Every entry in this file is a machine-learned estimate of what the listed functional would return, not a calculated or measured result. Some random noise has been added.

For the best-site segregation energy of the Mn interstitial sitting between the WSi2 (MoSi2 type) film and the Ge(100) surface (remark: an idealized interface), estimated r2SCAN meta-GGA yields -2.57 eV.
The estimated r²SCAN+rVV10 value of the separation energy per unit area (after relaxation, impurity kept on the side that minimizes the energy) for La(111) on W-terminated WC(0001) with a sheet density of 9.1e14 F atoms per cm² trapped beneath the film (remark: this method has passed no lab check, and failed one on pairs that react) is 1.70 J/m².
For a single Zn interstitial at the interface of Sc3In on Si(110) (remark: an idealized interface), the energy of segregation (dopant at the optimal interface site minus dopant in the semiconductor) expected from estimated r2SCAN meta-GGA is -1.8 eV.
The estimated HSE06 hybrid DFT number for the binding energy of the complex for neutral defects (isolated defects minus complex) of a vacancy of N next to interstitial N in beta-Si3N4 (P63/m) is 9.30 eV.
The complex binding energy for neutral defects (> 0 is attractive) that estimated HSE06 hybrid DFT assigns to the (Zn_Ge–Sb_Si) defect complex in zinc blende SiGe (#216, modeled as an ordered alloy) is 1.53 eV.
[estimated r²SCAN+rVV10] The work of separation for the Cd(0001)/polar orthorhombic hafnia-type ZrO2(100) interface after the addition of B at an areal density of 9.1 nm^-2 (remark: this method failed a lab check: a work of adhesion's change between two substrates) is 0.4 J/m².
We report the estimated HSE06 hybrid DFT complex binding energy (positive = bound) for neutral defects for the W–Au complex (W$_\text{Ti}$–Au$_\text{i}$) in rutile (TiO$_{2}$) as -0.2 eV.
System: the Fe-Se pair (Fe_Sn–Se_O) in rutile stannic oxide; functional: estimated HSE06 hybrid DFT; E_bind (> 0 is attractive) for neutral pair from neutral constituents: 1.6 eV.
Method: estimated HSE06 hybrid DFT; property: stepwise interstitial binding energy; structure: a vacancy with two B on neighbouring lattice sites in diamond cubic Si (Fd-3m) after capturing an extra Na atom between lattice sites (remark: all defects neutral); value: 3.2 eV.
With estimated HSE06 hybrid DFT, the pair binding energy (energy cost of separating the pair) for neutral pair from neutral constituents for Cd on Al's site next to Ga on Al's site in zinc-blende AlAs (F-43m) is 0.59 eV.
